Learned estimates of DFT results for possibly hypothetical materials (not first-principles results).

When Sc3Mo4 in I4/mmm is calculated with ML-r2SCAN, the bulk modulus K is 111 GPa.

We ran ML-r2SCAN on Ca9Mg2Pd3Pt9Au12 in C2/m and found that its estimated VBM–CBM gap is 0.00 eV.

We ran ML-r2SCAN+U on LaCo2CuGeO7 in P-1 (at 300 K) and found that its κ_lat without phonon-isotope scattering is 5.7 W/(m K).

When La5Dy3N2Cl6O14 in R-3 is calculated with ML-HSE06 (remark: 4f levels left out), the estimated VBM–CBM gap is 4.20 eV.